1. Ca2AgBiTe4 (Pnma), Ca on Bi's site: ML-r2SCAN with HSE06 band edges (remark: further charges may be stable) acceptor ionization energy (0/-1) 0.01 eV
2. Ag2MgSiTe4 (I-42m), Mg vacancy: ML-r2SCAN+rVV10 with HSE06 band edges (remark: further charges may be stable) acceptor ionization energy (0/-1) 0.14 eV
3. hexagonal tungsten sulfide selenide (P-6m2, No. 187), Zn replacing W (Zn_W): ML-r2SCAN+rVV10 with HSE06 band edges (remark: further charges may be stable) acceptor ionization energy (0/-1) 0.56 eV
4. ZnSiO3 (P-1), Si vacancy: ML-r2SCAN with HSE06 band edges (remark: further charges may be stable) acceptor ionization energy (0/-1) 2.41 eV
5. Sm2Ti2O5S2 (I4/mmm), Cu on Sm's site: ML-HSE06 hybrid DFT (remark: further charges may be stable; 4f levels left out) acceptor ionization energy (0/-1) 0.04 eV
6. orthorhombic scandium oxide chloride (Pmmn, No. 59), P replacing Cl (P_Cl): ML-HSE06 hybrid DFT (remark: further charges may be stable) acceptor ionization energy (0/-1) 3.53 eV
7. rhombohedral ScSbO3 (R3m, No. 160), Sb antisite on the O site (Sb_O): ML-r2SCAN+rVV10 with HSE06 band edges (remark: further charges may be stable) acceptor ionization energy (0/-1) 2.45 eV
8. tetragonal LaAg2AlTe4 (I-42m, No. 121), Al antisite on the Te site (Al_Te): ML-HSE06 hybrid DFT (remark: further charges may be stable) acceptor ionization energy (0/-1) 0.63 eV
9. monoclinic BaFe2S3 (Pm, No. 6), K replacing Ba (K_Ba): ML-DD-RSH-CAM (remark: further charges may be stable) acceptor ionization energy (0/-1) 0.43 eV
10. KBaYSi2O7 (P21/c), N on O's site: ML-HSE06 hybrid DFT (remark: further charges may be stable) acceptor ionization energy (0/-1) 2.54 eV
11. monoclinic BeAs2 (C2/c, No. 15), B replacing As (B_As): ML-r2SCAN with HSE06 band edges (remark: further charges may be stable) acceptor ionization energy (0/-1) 0.10 eV
12. tetragonal ZnGa2GeN4 (I-42m, No. 121), Ni replacing Zn (Ni_Zn): ML-HSE06 hybrid DFT (remark: further charges may be stable) acceptor ionization energy (0/-1) 2.91 eV
13. monoclinic MgNb3O8 (Cm, No. 8), Li replacing Mg (Li_Mg): ML-HSE06 hybrid DFT (remark: further charges may be stable) acceptor ionization energy (0/-1) 0.22 eV
14. BaSb2Te4 (Fdd2), Br on Te's site: ML-r2SCAN+rVV10 with HSE06 band edges (remark: further charges may be stable) acceptor ionization energy (0/-1) 0.97 eV
15. cubic Cs6CdI8 (Fm-3m, No. 225), Cs antisite on the Cd site (Cs_Cd): ML-HSE06 hybrid DFT (remark: further charges may be stable) acceptor ionization energy (0/-1) 0.74 eV
16. Be4Te3Se (P-4m2), Sr on Be's site: ML-HSE06 hybrid DFT (remark: further charges may be stable) acceptor ionization energy (0/-1) 2.62 eV
17. LiPH2S2 (C2/m), Li on P's site: ML-r2SCAN with HSE06 band edges (remark: further charges may be stable) acceptor ionization energy (0/-1) 1.82 eV
18. monoclinic Rb2PbPaSe4 (P2/m, No. 10), Pb vacancy (V_Pb): ML-HSE06 hybrid DFT (remark: further charges may be stable) acceptor ionization energy (0/-1) 0.33 eV
19. trigonal Sr3Cd4Cu2Se6 (P-3m1, No. 164), Sr vacancy (V_Sr): ML-r2SCAN with HSE06 band edges (remark: further charges may be stable) acceptor ionization energy (0/-1) 0.11 eV
20. hexagonal molybdenum(IV) sulfide (P63/mmc, No. 194), Cl replacing S (Cl_S): ML-r2SCAN meta-GGA (remark: further charges may be stable) acceptor ionization energy (0/-1) 1.38 eV
21. monoclinic Mg5Ga6O14 (C2/m, No. 12), Ga vacancy (V_Ga): ML-HSE06 hybrid DFT (remark: further charges may be stable) acceptor ionization energy (0/-1) 1.55 eV
22. trigonal AlSiO3 (P-31m, No. 162), N replacing O (N_O): ML-HSE06 hybrid DFT (remark: further charges may be stable) acceptor ionization energy (0/-1) 2.24 eV
23. Zr2SiGeO8 (R3), O vacancy: ML-HSE06 hybrid DFT (remark: further charges may be stable) acceptor ionization energy (0/-1) 5.20 eV
24. monoclinic CdSnSbP (Cc, No. 9), Li replacing Cd (Li_Cd): ML-r2SCAN+rVV10 with HSE06 band edges (remark: further charges may be stable) acceptor ionization energy (0/-1) 0.01 eV